Rough figures, taken from calculations and perturbed at random

1. ferroelectric orthorhombic HfO$_{2}$, oxygen–hafnium divacancy: approximate HSE06 (remark: the host may rearrange around v_Hf–v_O(+1); the host may rearrange around v_Hf–v_O(0)) donor level (0/+) below E$_{c}$ 4.61 eV